ML-r2SCAN+rVV10 predicts that the (11-20) surface of BaLa2Te4 [R-3m] has an ionization potential (IP) of 4.8 eV.
ML-r2SCAN+U+rVV10 predicts that the (110) facet of tetragonal copper cobaltite [I41/amd, No. 141] has an ionization potential (IP) of 5.9 eV.